Compound	Symmetry	Theory	Modulus of elasticity in shear [GPa]
tetragonal Mg5Cu4Ag	P4/mmm, no. 123	ML-r²SCAN	36.5
hexagonal Sr(SH)Cl	P63mc, no. 186	ML-r²SCAN	8.1
hexagonal Tm2TlIn8Te2Pd38	P63/mmc, no. 194	ML-r²SCAN	43.8
CaGa2Te4	I-4	ML-r²SCAN	7.7
tetragonal PdSi4Zn5	P4/mmm, no. 123	ML-r²SCAN	29.4
cubic Al3V4AsO12	Pn-3m, no. 224	ML-r²SCAN+U	102
monoclinic Mg5NiCu4	P21/m, no. 11	ML-r²SCAN	34.3
orthorhombic HfGe7O16	Fmmm, no. 69	ML-LDA	136
monoclinic Tl8HgO4	C2/m, no. 12	ML-r²SCAN+rVV10	8.6
trigonal Ca2Zn4In7BiAs4	P31m, no. 157	ML-r²SCAN	24.5
parkerite-type Rh3Bi2Se2	-	ML-r²SCAN	24.7
tetragonal NiRh6Ir	P4/mmm, no. 123	ML-r²SCAN	152